| Formula | Method | Remark | Ideal work of separation [J m-2] |
|---|---|---|---|
| R-3m RbDyO2(0001) on P63mc GaN(10-10) | ML-r²SCAN+rVV10 | this method failed a lab check | 0.34 |
| InAs(110) on PtCoO2(0001) | ML-r²SCAN+rVV10 | this method failed a lab check | 3.40 |
| Pmmm KAuO2(001) on I4/mmm TiAl3(112), fit 4 | ML-r²SCAN+rVV10 | this method failed a lab check | 0.32 |
| Sn2S3(001) on SrV2O6(101) | ML-r²SCAN+rVV10 | this method failed a lab check | 0.32 |
| Pm-3m VIr3(100) on P42/nmc HfO2(001) | ML-r²SCAN+rVV10 | this method failed a lab check | 2.79 |
| cubic NbN(100) on LiI(110) | ML-r²SCAN+rVV10 | this method failed a lab check | 0.54 |
| TaN(10-11) (P-62m) on AgGaTe2(110) | ML-r²SCAN+rVV10 | this method failed a lab check | 1.36 |
| Pnma Ca3SiO(110) on P42/mnm RuO2(110) | ML-r²SCAN+rVV10 | this method failed a lab check | 2.75 |
| Pnma MoGe2(001) on P63mc AlN(11-20), fit 2 | ML-r²SCAN+rVV10 | this method failed a lab check | 2.12 |
| TaO2(100) on CuInS2(110) | ML-r²SCAN+rVV10 | this method failed a lab check | 0.79 |
| VH2(111) on CsBr(110), lattice match 2 | ML-r²SCAN+rVV10 | this method failed a lab check | 0.32 |
| P-62m Pt2Ge(10-10) on F-43m ZnTe(110) | ML-r²SCAN+rVV10 | this method failed a lab check | 1.20 |